Estimates, from a fitted model

Columns: ML-estimated bandgap [electronvolts]; ML-estimated formation enthalpy [eV/atom]; ML-estimated Young's modulus [GPa]; ML-estimated T_m [kelvins]; ML-estimated atomic volume [Å³]
Ba2AgNO5: 2.83 -1.66 58 1200 15.61
GaTe0.4Se0.6: 1.77 -0.72 43.8 1100 26.6
CsHoZnO3: 4.47 -2.65 98 1700 16.81
InAs0.29P0.71: 1.10 -0.35 81 1200 26.0
Lu0.09Nd0.91VO4: 3.60 -3.17 121 2000 14.29
ZnP0.94As0.06F7: 8.15 -2.73 43.1 510 12.34
KV2Cl3O13: 2.83 -0.84 30.9 500 14.95
Rh0.536Ru0.134Se2: 0.67 -0.43 119 1200 19.68